Estimates for ideal, clean interfaces

| Crystal | Theory | Remark | Result |
|---|---|---|---|
| Sc(0001) on TiN(110) (rock salt structure) | ML-estimated r2SCAN+rVV10 | this method has passed no lab check, and failed one on pairs that react | work of interfacial separation per unit area 4.05 J/m² |
| P3112 V6C5(0001) on Pm-3m SrMg(111) | ML-estimated r2SCAN+rVV10 | - | interface separation energy 2.53 J/m² |
| film of Nb5Si3 (110) on Ir3Si (001) | ML-estimated r2SCAN+rVV10 | - | interface separation energy 5.11 J/m² |
| film of WN (10-10) on BaMg2Bi2 (0001) | ML-estimated r2SCAN+rVV10 | this method failed a lab check: work of separation | interface separation energy 0.92 J/m² |
| P63/mmc Ti(10-11) on C2/m NbSb2(20-1) | ML-estimated r2SCAN+rVV10 | - | interface separation energy 3.1 J/m² |
| film of Nb5Se4 (100) on HgCdO2 (11-1) | ML-estimated r2SCAN+rVV10 | this method failed a lab check: work of separation | interface separation energy 1.22 J/m² |
| film of Co2B (110) on RbErS2 (10-14) | ML-estimated r2SCAN+rVV10 | this method failed a lab check: work of separation | interface separation energy 1.48 J/m² |
| film of MgSiN2 (100) on NaF (100) | ML-estimated r2SCAN+rVV10 | - | interface separation energy 0.91 J/m² |
| film of Ra (110) on TaB2 (0001) | ML-estimated r2SCAN+rVV10 | - | interface separation energy 2.51 J/m² |
| I4/mmm NbGa3(001) on P63/mmc Nd(0001) | ML-estimated r2SCAN+rVV10 | - | interface separation energy 2.71 J/m² |
| film of ZrN (100) on Cs2Se3 (010) | ML-estimated r2SCAN+rVV10 | this method failed a lab check: work of separation | interface separation energy 0.87 J/m² |
| Be (0001) on an Al-terminated 211 MAX-type Ti2AlC (0001) substrate | ML-estimated r2SCAN+rVV10 | this method has passed no lab check, and failed one on pairs that react | work of interfacial separation per unit area 2.48 J/m² |
| film of YRh2 (111) on TiSe2 (0001) | ML-estimated r2SCAN+rVV10 | - | interface separation energy 2.2 J/m² |
| Pm-3m ScPt3(110) on Pnnm FeP2(001) | ML-estimated r2SCAN+rVV10 | this method failed a lab check: work of separation | interface separation energy 3.55 J/m² |
| R-3m B6O(10-11) on Fm-3m KCl(100) | ML-estimated r2SCAN+rVV10 | - | interface separation energy 0.64 J/m² |
| film of CrSb (10-10) on MgO2H2 (0001) | ML-estimated r2SCAN+rVV10 | this method failed a lab check: work of separation | interface separation energy 0.22 J/m² |
| film of TaP (001) on NbGe2 (10-10) | ML-estimated r2SCAN+rVV10 | - | interface separation energy 4.27 J/m² |
| film of TiSi (210) on In (001) | ML-estimated r2SCAN+rVV10 | - | interface separation energy 1.49 J/m² |
| film of SnO2 (100) on BP (110) | ML-estimated r2SCAN+rVV10 | - | interface separation energy 3.92 J/m² |
| film of LaCuOS (101) on MnTe (10-12) | ML-estimated r2SCAN+rVV10 | - | interface separation energy 1.35 J/m² |
| film of NiAs (10-10) on Mo2N (001) | ML-estimated r2SCAN+rVV10 | - | interface separation energy 2.21 J/m² |
| film of BaNb4O6 (001) on cubic GeTe (100) | ML-estimated r2SCAN+rVV10 | this method failed a lab check: work of separation | interface separation energy 1.05 J/m² |
| P4/nmm ZrS(001) on Pm-3m TbZn(100) | ML-estimated r2SCAN+rVV10 | - | interface separation energy 2.28 J/m² |
| P21/c Pd7Se2(10-1) on Pm-3m Ba3SnO(100) | ML-estimated r2SCAN+rVV10 | - | interface separation energy 2.22 J/m² |